Surrogate-model predictions

Os(0001) on Al2O3(100) (β-gallia structure) by ML-r²SCAN+rVV10 (remark: this method failed a lab check: a work of adhesion's change between two substrates) => work of separation (WoS) 0.72 J m⁻²
Ti$_6$Ge$_5$ (010)/Pd$_3$B (001) stack by ML-r²SCAN+rVV10 => work of interfacial separation 3.25 J m⁻²
Im-3m Nb(100) on I-4 Cu2ZnSnS4(100) by ML-r²SCAN+rVV10 (remark: this method failed a lab check: work of separation) => work of interfacial separation 3.52 J m⁻²
PdCoO$_2$ (0001)/hexagonal Si$_3$N$_4$ (10$\bar{1}$0) stack by ML-r²SCAN+rVV10 (remark: this method failed a lab check: work of separation) => work of interfacial separation 3.94 J m⁻²
I4/mmm TiGa3(101) on Cmc21 K2Se3(110) by ML-r²SCAN+rVV10 (remark: this method failed a lab check: work of separation) => work of interfacial separation 1.35 J m⁻²
LaSn$_3$ (100)/SrF$_2$ (111) stack by ML-r²SCAN+rVV10 (remark: this method failed a lab check: work of separation) => work of interfacial separation 0.55 J m⁻²
Pd$_3$Sn (110)/TaN (11$\bar{2}$0) [P$\bar{6}$m2] stack by ML-r²SCAN+rVV10 => work of interfacial separation 3.68 J m⁻²
InSe (0001) [P$\bar{6}$m2]/Pb$_3$O$_4$ (100) stack by ML-r²SCAN+rVV10 => work of interfacial separation 0.25 J m⁻²
LiO (11$\bar{2}$0)/AlP (110) stack by ML-r²SCAN+rVV10 => work of interfacial separation 1.49 J m⁻²
F-43m TmNiSb(110) on Pnma LaYO3(001) by ML-r²SCAN+rVV10 => work of interfacial separation 2.01 J m⁻²
Cu$_3$Au (111)/Mo$_5$Si$_3$ (101) (W5Si3 structure) by ML-r²SCAN+rVV10 (remark: this method has passed no lab check, and failed one on pairs that react) => work of separation (WoS) 3.27 J m⁻²
TiSi (110)/NbPd$_3$ (001) stack by ML-r²SCAN+rVV10 => work of interfacial separation 3.72 J m⁻²
I4/mcm Fe2B(101) on Pna21 CdP2(010) by ML-r²SCAN+rVV10 (remark: this method failed a lab check: work of separation) => work of interfacial separation 1.65 J m⁻²
Tl (0001)/NaTaO$_3$ (001) (orthorhombic perovskite structure) by ML-r²SCAN+rVV10 (remark: this method failed a lab check: a work of adhesion's change between two substrates) => work of separation (WoS) 0.44 J m⁻²
NbAs (103)/CoSi$_2$ (110) stack by ML-r²SCAN+rVV10 => work of interfacial separation 2.43 J m⁻²
R-3m PtCoO2(01-12) on P42/mnm GeO2(110) by ML-r²SCAN+rVV10 (remark: this method failed a lab check: work of separation) => work of interfacial separation 1.72 J m⁻²
BaSnO$_3$ (100)/KMgH$_3$ (100) stack by ML-r²SCAN+rVV10 => work of interfacial separation 1.12 J m⁻²
PrAlO$_3$ (11$\bar{2}$0)/K$_3$OI (110) stack by ML-r²SCAN+rVV10 => work of interfacial separation 0.36 J m⁻²
InNbO$_4$ (010)/rhombohedral Ga$_2$O$_3$ (01$\bar{1}$2) stack by ML-r²SCAN+rVV10 => work of interfacial separation 2.13 J m⁻²
AgMg(110) on MgF2(100) (rutile structure) by ML-r²SCAN+rVV10 (remark: this method failed a lab check: a work of adhesion's change between two substrates) => work of separation (WoS) 0.43 J m⁻²
RuB$_2$ (001)/PdHg (110) stack by ML-r²SCAN+rVV10 => work of interfacial separation 2.8 J m⁻²
LuRh$_2$ (110)/trigonal SiO$_2$ (10$\bar{1}$0) stack by ML-r²SCAN+rVV10 (remark: this method failed a lab check: work of separation) => work of interfacial separation 3.13 J m⁻²
Na$_3$OCl (110)/LiI (100) stack by ML-r²SCAN+rVV10 => work of interfacial separation 0.3 J m⁻²
SrMg (100)/Ti$_2$C (110) stack by ML-r²SCAN+rVV10 => work of interfacial separation 2.37 J m⁻²